Estimated by a model fitted to DFT

diamond-cubic germanium (Fd-3m), vacancy-Cu pair (V_{Ge}–Cu_{i}) by ML-HSE06 → binding energy (positive if they attract) (between neutral defects) 1.75 eV
wurtzite BeO (P63mc), vacancy of Be next to interstitial Fe by surrogate HSE06 → binding energy (positive if they attract) (Fermi level at the conduction band's bottom) -0.84 eV
4H-silicon carbide, B-Co pair (B_{Si}–Co_{i}) by ML-HSE06 (remark: shallow levels aren't counted) → transition level above valence band (0/-1) 3.05 eV
zinc-blende aluminum arsenide (F-43m), vanadium hopping between interstitial positions, doubly positive by estimated r²SCAN → migration barrier 1.62 eV
monoclinic hafnium dioxide (P21/c), C-Mn pair (C_{O}–Mn_{Hf}) by ML-predicted HSE06 → binding energy (positive if they attract) (Fermi level at the conduction band's bottom) -1.71 eV
wurtzite gallium(III) nitride (P63mc), As-P pair (As_{Ga}–P_{N}) by ML-predicted HSE06 (remark: shallow levels aren't counted) → transition level below conduction band (+2/0) 0.85 eV
sapphire (aluminium oxide), Ba-F pair (Ba_{Al}–F_{O}) by surrogate HSE06 → binding energy (positive if they attract) (Fermi level at the valence band's top) 0.19 eV
HZO (Pc), Cd-Sc pair (Cd_{Zr}–Sc_{Hf}), ordered arrangement of the alloy atoms by ML-estimated HSE06 → binding energy (positive if they attract) (between neutral defects) 0.69 eV
2H-tungsten diselenide, Mg-Zn pair (Mg_{W}–Zn_{W}) by ML-HSE06 → binding energy (positive if they attract) (Mg_W(-1) + Zn_W(-1) → Mg_W–Zn_W(-2)) 0.66 eV
alpha-quartz silicon dioxide (P3221), F-Li pair (F_{O}–Li_{Si}) by estimated HSE06 → binding energy (positive if they attract) (F_O(+1) + Li_Si(-1) → F_O–Li_Si(0)) 3.43 eV
rhombohedral perovskite lanthanum aluminum oxide, complex of an O interstitial and vanadium in an interstitial position by ML-HSE06 (remark: shallow levels aren't counted) → transition level above valence band (+3/+2) 2.23 eV
zinc-blende boron arsenide (F-43m), Hf hopping between interstitial positions, net charge 0 by surrogate HSE06 → migration barrier 2.63 eV
cubic yttrium(III) oxide, Cl-W pair (Cl_{O}–W_{Y}) by estimated HSE06 → binding energy (positive if they attract) (Cl_O(-1) + W_Y(-1) → Cl_O–W_Y(-2)) 1.88 eV
rutile titania, Nb-Te pair (Nb_{Ti}–Te_{O}) by surrogate HSE06 → binding energy (positive if they attract) (Nb_Ti(0) + Te_O(0) → Nb_Ti–Te_O(0)) 0.09 eV
hafnon (hafnium orthosilicate), Ga-Ga pair (Ga_{Hf}–Ga_{Hf}) by ML-estimated HSE06 (remark: shallow levels aren't counted) → transition level above valence band (0/-1) 1.17 eV
carbon (Fd-3m), Bi-N pair (Bi_{C}–N_{i}) by surrogate HSE06 (remark: shallow levels aren't counted) → transition level above valence band (-1/-2) 4.95 eV
sinoite (disilicon dinitride oxide), Hf-Ta pair (Hf_{Si}–Ta_{Si}) by estimated HSE06 → binding energy (positive if they attract) (Fermi level at the valence band's top) 0.3 eV
β-Si3N4 (P63/m), C on Si's site next to interstitial Be by ML-HSE06 → binding energy (positive if they attract) (C_Si(-2) + Be_i(-1) → C_Si–Be_i(-3)) 3.82 eV
monoclinic ZrO2 (P21/c), Se on O's site next to Te on O's site by ML-HSE06 → binding energy (positive if they attract) (Se_O(0) + Te_O(-2) → Se_O–Te_O(-2)) 0.78 eV
IGZO (P2/m), Be-Ga pair (Be_{Ga}–Ga_{Zn}), ordered arrangement of the alloy atoms by ML-estimated HSE06 → binding energy (positive if they attract) (Be_Ga(0) + Ga_Zn(+1) → Be_Ga–Ga_Zn(+1)) 0.09 eV
zinc-blende SiGe, P-Pd pair (P_{Ge}–Pd_{Si}), ordered arrangement of the alloy atoms by ML-HSE06 → binding energy (positive if they attract) (P_Ge(+1) + Pd_Si(-1) → P_Ge–Pd_Si(0)) 0.77 eV
hexagonal lanthanum(III) oxide (P-3m1), C-W pair (C_{O}–W_{La}) by ML-estimated HSE06 (remark: shallow levels aren't counted) → transition level above valence band (+5/+3) 2.51 eV
cubic indium sesquioxide, Sn-Be pair (Sn_{In}–Be_{i}) by ML-estimated HSE06 → binding energy (positive if they attract) (Sn_In(+1) + Be_i(+2) → Sn_In–Be_i(+3)) -0.72 eV
CuAu-type InGaAs2, Sb-Ti pair (Sb_{In}–Ti_{Ga}), ordered arrangement of the alloy atoms by ML-predicted HSE06 → binding energy (positive if they attract) (Sb_In(+2) + Ti_Ga(+1) + 2 e⁻ → Sb_In–Ti_Ga(+1)) -0.37 eV
zinc-blende indium(III) phosphide, As-Ba pair (As_{In}–Ba_{In}) by ML-predicted HSE06 → binding energy (positive if they attract) (As_In(+1) + Ba_In(-1) → As_In–Ba_In(0)) 0.73 eV
cubic gallium(III) phosphide, Si-Zr pair (Si_{Ga}–Zr_{Ga}) by ML-HSE06 (remark: shallow levels aren't counted) → transition level below conduction band (+2/+1) 0.78 eV
α-quartz germanium oxide, Zn-vacancy pair (Zn_{Ge}–V_{O}) by ML-predicted HSE06 → binding energy (positive if they attract) (Fermi level at mid-gap) 3.29 eV
zinc-blende GaAs (F-43m), F on As's site next to interstitial F by ML-predicted HSE06 → binding energy (positive if they attract) (F_As(0) + F_i(-1) → F_As–F_i(-1)) 1.23 eV
zinc-blende ZnTe (F-43m), Nb hopping between interstitial positions, doubly positive by ML-estimated r²SCAN → migration barrier 1.52 eV
β-gallia, Ti-Co pair (Ti_{Ga}–Co_{i}) by surrogate HSE06 → binding energy (positive if they attract) (Ti_Ga(0) + Co_i(+1) → Ti_Ga–Co_i(+1)) 0 eV
wurtzite AlN (P63mc), Sc on Al's site next to Se on N's site by ML-estimated HSE06 → binding energy (positive if they attract) (Sc_Al(0) + Se_N(+3) → Sc_Al–Se_N(+3)) 0.5 eV
c-silicon, Zn-N pair (Zn_{Si}–N_{i}) by surrogate HSE06 → binding energy (positive if they attract) (Zn_Si(-1) + N_i(0) → Zn_Si–N_i(-1)) 1.57 eV